## Nb5Sb4 on AlGaN2(10-10)
ML-r2SCAN meta-GGA results
interfacial energy: 1.8 J/m^2

## orthorhombic Ba3P2O (No. 55)
ML-r²SCAN+rVV10 results
bulk modulus: 45 GPa

## MgIrO4 (Cmmm), (131) surface
ML-r2SCAN meta-GGA results
work function Φ: 6.4 eV

## P63/mmc NbSe2(0001) on P4/nmm SrHCl(001)
ML-r²SCAN+rVV10 with HSE06 band edges results
remark: this method failed a lab check
Ec − EF at the interface: 3.8 eV